Machine-learning estimates, not calculations

At the ML-predicted r2SCAN+rVV10 level, a Fm-3m gold(111)/P-3m1 GST(0001) stack (remark: this method failed a lab check: work of separation) shows an ideal work of separation of 0.72 J m⁻².

According to ML-predicted r2SCAN+rVV10, lanthanum indate (100) covered by palladium(111) (remark: this method failed a lab check: a work of adhesion's change between two substrates) has an ideal work of separation of 1.63 J m⁻².